CaCo(AsO4)(OH) (P212121) / ML-r2SCAN+U / transverse sound velocity: 3.4 km s⁻¹
Sc3Ru2Al4 (C2/m) / ML-r2SCAN / transverse sound velocity: 3.5 km s⁻¹
Be3Pd (Fm-3m) / ML-r2SCAN / transverse sound velocity: 3.2 km s⁻¹
SrFeCr2O8 (C2/m) / ML-r2SCAN+U / transverse sound velocity: 2.7 km s⁻¹
Ba3CaGa3Co4Cu (F-43m) / ML-r2SCAN / transverse sound velocity: 1.6 km s⁻¹
Mn2FeAs (P-3) / ML-r2SCAN / transverse sound velocity: 2.5 km s⁻¹
Tl3SbTe3 (P2_13) / ML-r2SCAN+rVV10 / transverse sound velocity: 1.13 km s⁻¹
ZrTl2P2 (R-3m) / ML-r2SCAN+rVV10 / transverse sound velocity: 1.7 km s⁻¹
VRhB3 (Cmcm) / ML-r2SCAN / transverse sound velocity: 5.0 km s⁻¹
La3Cu2Ge4 (C2/m) / ML-r2SCAN / transverse sound velocity: 2.8 km s⁻¹
La2Bi10Te7S2 (Amm2) / ML-r2SCAN+rVV10 / transverse sound velocity: 1.6 km s⁻¹
Sc4ZnGaAu2 (R-3m) / ML-r2SCAN / transverse sound velocity: 2.2 km s⁻¹
PdPt2Ge4 (P-42m) / ML-r2SCAN / transverse sound velocity: 2.0 km s⁻¹
HfIr2Ga5 (Immm) / ML-r2SCAN / transverse sound velocity: 2.0 km s⁻¹
PtAl4Ge (I4_1/amd) / ML-r2SCAN / transverse sound velocity: 3.0 km s⁻¹
Cu6Ge2CN (P-4m2) / ML-r2SCAN / transverse sound velocity: 2.4 km s⁻¹
LaKOTe (P4/nmm) / ML-r2SCAN / transverse sound velocity: 2.0 km s⁻¹
Dy9Sc8Mn6Si2Ge9 (Pmm2) / ML-r2SCAN / transverse sound velocity: 2.9 km s⁻¹
ZnZr4 (R-3m) / ML-r2SCAN+rVV10 / transverse sound velocity: 2.4 km s⁻¹
Ta4MoS8 (P6_3/mmc) / ML-r2SCAN / transverse sound velocity: 3.1 km s⁻¹
LaCo2As3 (P-1) / ML-r2SCAN+rVV10 / transverse sound velocity: 2.5 km s⁻¹
Co3Zn2Al (P1) / ML-r2SCAN / transverse sound velocity: 3.1 km s⁻¹
Tl4Cu2As8W3O32 (P-1) / ML-r2SCAN+U+rVV10 / transverse sound velocity: 1.9 km s⁻¹
Ni2Au (P4/nmm) / ML-r2SCAN / transverse sound velocity: 1.9 km s⁻¹